Machine-learning estimates, not calculations

Within ML-predicted HSE06, Sn on Ti's site next to Ti on O's site in anatase TiO2 is found to have a binding energy when E_F lies at the host's own trapped hole's level of 0.23 eV.
Within ML-estimated HSE06, the Zn-on-Si substitution as a nearest neighbour of an interstitial Cl atom in diamond cubic Si is found to have a binding energy (positive if they attract) (Zn_Si(-2) + Cl_i(+1) → Zn_Si–Cl_i(-1)) of 1.51 eV.
Within ML-predicted HSE06, a nearest-neighbor pair of a nitrogen atom occupying a carbon site and substitutional gold on the silicon sublattice in 4H-SiC is found to have a binding energy (positive if they attract) (Au_Si(-3) + N_C(+1) → Au_Si–N_C(-2)) of 2.46 eV.
The S_O-Sb_Zn complex in wurtzite ZnO was studied in ML-HSE06, where its binding energy (positive if they attract) (between neutral defects) equals 0.12 eV.
Within ML-HSE06, a nearest-neighbor pair of Sn substituting for Ga and Mn substituting for Ga in zinc-blende GaAs (F-43m) is found to have a binding energy associated with Mn_Ga(0) + Sn_Ga(+1) → Mn_Ga–Sn_Ga(+1) of 0.1 eV.
Within ML-predicted HSE06, a single Cu interstitial in the first coordination shell of one Ba atom in place of a host Zr atom in monoclinic ZrO2 is found to have a binding energy of the +1 complex of 0.74 eV.
Within estimated HSE06, substitutional B on the Sr sublattice paired with Lu on the Sr site in antiferrodistortive SrTiO3 is found to have a stabilization energy of the pair in B_Sr(+2) + Lu_Sr(+1) → B_Sr–Lu_Sr(+3) of -0.06 eV.
Within ML-HSE06, fluorine substituting for oxygen next to germanium at a scandium site in bixbyite Sc2O3 is found to have a reaction energy gain for F_O(+1) + Ge_Sc(+1) → F_O–Ge_Sc(+2) of -0.06 eV.
Within ML-HSE06, the O monovacancy paired with Cd on the Al sublattice at nearest-neighbour distance in θ-Al2O3 (C2/m) is found to have a binding energy for all-neutral constituents of 3.73 eV.
Within ML-HSE06, a single Mg atom replacing B adjacent to Ga at a site normally held by B in bulk hexagonal BN is found to have an equilibrium binding energy at the conduction band's bottom of -0.7 eV.
Within ML-HSE06, Be at a Hf site next to a vacant O site in HfZrO4 (Pc) (an ordered alloy) is found to have a binding energy with the Fermi level at mid-gap of 1.99 eV.
A complex of a Cd_Hf substitution and an Y atom occupying a Hf site in baddeleyite-type HfO2 was studied in ML-predicted HSE06, where its binding energy for all-neutral constituents equals 0.84 eV.